# Approximate values from a learned model

Crystal  Symmetry  Functional  Reflectivity (550 nm) [%]
Ni5VAg4  P4/mmm  ML-r2SCAN  63.1
YbIn2  Imma  ML-r2SCAN  61.2
Y10MgCN6  C2/m  ML-r2SCAN  28.1
ErFe2P2  I4/mmm  ML-r2SCAN  43.3
Ba3Sc3In2Si3Ni4  P63mc  ML-r2SCAN  48.3
Ta4Mo3W2  C2/m  ML-r2SCAN  55.3
Mg2CaAu  Amm2  ML-r2SCAN  69.8
Ca2CuAu3In4  P-4m2  ML-r2SCAN  68.3
CoPtAl2  P4/mmm  ML-r2SCAN  37.9
BaCuCdP2  Cccm  ML-r2SCAN  30.1
Sr3Pd2Sn3  Cmcm  ML-r2SCAN  47.2
CaMg2PdSi  I4mm  ML-r2SCAN  61.3